PbGd2(SeO3)4 [P1] by ML-r2SCAN shifted to the HSE06 gap+SOC -> Abbe's number 36
Si3HgSb2O12 [P21] by ML-r2SCAN shifted to the HSE06 gap -> Abbe's number 44
LiPuF6 [R-3] by ML-r2SCAN+U shifted to the HSE06 gap -> Abbe's number 40
hafnium magnesium cadmium oxide Hf7MgCdO16 [R-3] by ML-r2SCAN shifted to the HSE06 gap -> Abbe's number 46
BaSmCuO3H [P4/nmm] by ML-r2SCAN shifted to the HSE06 gap -> Abbe's number 11
sodium aluminum fluoride Na2AlF5 [Cmcm] by ML-r2SCAN shifted to the HSE06 gap -> Abbe's number 119
La2O2BrCl [P4_2/mnm] by ML-r2SCAN shifted to the HSE06 gap+SOC -> Abbe's number 38
C2H8Cl6CuPZr [P2_1/c] by ML-r2SCAN+rVV10 shifted to the HSE06 gap -> Abbe's number 17
SrAu2O4 [I41/a] by ML-r2SCAN shifted to the HSE06 gap -> Abbe's number 15
Mg(HF2)2 [Fddd] by ML-r2SCAN shifted to the HSE06 gap -> Abbe's number 127
Ac2SnBr8 [C2/m] by ML-r2SCAN+rVV10 shifted to the HSE06 gap -> Abbe's number 18
bismuth gallium oxide BiGaO3 [Pnma] by ML-r2SCAN+U shifted to the HSE06 gap -> Abbe's number 20
sodium gallium iodide Na2GaI3 [Immm] by ML-r2SCAN+rVV10 shifted to the HSE06 gap -> Abbe's number 10
Ce6H20N2O9Pt [P-1] by ML-r2SCAN+rVV10 shifted to the HSE06 gap -> Abbe's number 17
RbBiBr14 [P1] by ML-r2SCAN+rVV10 shifted to the HSE06 gap -> Abbe's number 7
SbFeO3 [C2/c] by ML-r2SCAN+U shifted to the HSE06 gap -> Abbe's number 10